Rough figures, taken from calculations and perturbed at random

Calculations on interstitial Li atoms in the +1 charge state in BN (space group P63/mmc) (hexagonal) with approximate HSE06 yield a hopping barrier for long-range diffusion (within the (0 0 1) plane) of 0.66 eV.